Predictions of a model fitted to DFT for known or invented materials (not first-principles results).

| Formula | Method | Remark | Work of adhesion [J/m^2] |
|---|---|---|---|
| two-layer Pt2SbS2 | ML-r²SCAN+rVV10 | this method failed a lab check | 0.545 |
| two-layer NiCl2O8 | ML-r²SCAN+rVV10 | this method failed a lab check | 0.186 |
| two-layer Hf2PS2 | ML-r²SCAN+rVV10 | this method failed a lab check | 0.324 |
| bilayer HfSbS4 | ML-r²SCAN+rVV10 | this method failed a lab check | 0.288 |
| two-layer NbFeTe4 | ML-r²SCAN+rVV10 | this method failed a lab check | 0.365 |
| two-layer CaThCl6 | ML-r²SCAN+rVV10 | this method failed a lab check | 0.347 |
| two-layer MnP | ML-r²SCAN+rVV10 | this method failed a lab check | 0.434 |
| bilayer HfNCl | ML-r²SCAN+rVV10 | this method failed a lab check | 0.251 |